# Properties predicted by machine learning for materials that may not exist (not calculations)

compound  functional  remark  work of separation [J/m^2]
Pnma Sr3SiO(100) on Pm-3m LaMg(110)  ML-r2SCAN+rVV10  this method failed a lab check  1.00
BAs (100) with a LiOH (001) overlayer  ML-r2SCAN+rVV10  this method failed a lab check  0.25
AlGaO3 (0001) (P6_3/mmc) with an Ag (111) overlayer  ML-r2SCAN+rVV10  this method failed a lab check  0.60
La4Ti3O12 (0001) with a cubic La (111) overlayer  ML-r2SCAN+rVV10  this method failed a lab check  1.85
Ag2MoO4 (111) with a Nb4O5 (201) overlayer  ML-r2SCAN+rVV10  this method failed a lab check  2.27
Co2MnGa (100) with a Pt (111) overlayer, fit 2  ML-r2SCAN+rVV10  this method failed a lab check  5.19
P63/mmc Co(10-11) on F-43m GaN(110)  ML-r2SCAN+rVV10  this method failed a lab check  2.49
RuO2 (110) with an InP (110) overlayer  ML-r2SCAN+rVV10  this method failed a lab check  1.55
BaSnO3 (100) with a NiSi (001) overlayer  ML-r2SCAN+rVV10  this method failed a lab check  2.54
Mg2Ge (110) with a Cu (100) overlayer, fit 3  ML-r2SCAN+rVV10  this method failed a lab check  2.06
AlP (111)A with a NbP (001) overlayer  ML-r2SCAN+rVV10  this method failed a lab check  3.04
P4/mbm Ta3B2(100) on Fddd TiSi2(001), fit 4  ML-r2SCAN+rVV10  this method failed a lab check  4.45
LaCuO2 (11-20) with a SiO2 (100) (I-42d) overlayer, fit 3  ML-r2SCAN+rVV10  this method failed a lab check  2.09
PtF4 (100) with a CaF2 (111) overlayer  ML-r2SCAN+rVV10  this method failed a lab check  0.66
Ta3N5 (110) with a CoPt (001) overlayer  ML-r2SCAN+rVV10  this method failed a lab check  2.51
Li2Te (110) with a ScSi (010) overlayer  ML-r2SCAN+rVV10  this method failed a lab check  0.68